Surrogate-model predictions for real and hypothetical materials

| crystal | symmetry | method | result |
|---|---|---|---|
| cubic Al₂IrTa₃W₆ | F-43m | ML-r²SCAN | bare plasma frequency ωpl 2.9 eV |
| tetragonal Bi₄In | P-42₁m | ML-r²SCAN+rVV10 | bare plasma frequency ωpl 3.8 eV |
| rhombohedral Cu₆V₇ | R-3m | ML-r²SCAN | bare plasma frequency ωpl 2.4 eV |
| Sc6Al14IrPd4 | R-3m | ML-r²SCAN | bare plasma frequency ωpl 2.7 eV |
| tetragonal OScSnZn₂ | P4/mmm | ML-r²SCAN | bare plasma frequency ωpl 5.3 eV |
| trigonal AgMg₂Pt₃ | P-3m1 | ML-r²SCAN | bare plasma frequency ωpl 6.4 eV |
| rhombohedral Fe₄Ge₄Ni₇Pt | R3 | ML-r²SCAN | bare plasma frequency ωpl 3.2 eV |
| Zr2SnGeTe2 | P-4m2 | ML-r²SCAN | bare plasma frequency ωpl 2.4 eV |
| tetragonal AgPd₂ | I4/mcm | ML-r²SCAN | bare plasma frequency ωpl 5.7 eV |
| tetragonal Al₃Re₆Zn₂ | I4mm | ML-r²SCAN | bare plasma frequency ωpl 2.9 eV |
| YNiTa2 | Amm2 | ML-r²SCAN | Drude plasma frequency calculated with r2SCAN 3.2 eV |
| cubic CaIr₂Nd | Fm-3m | ML-r²SCAN | bare plasma frequency ωpl 6.2 eV |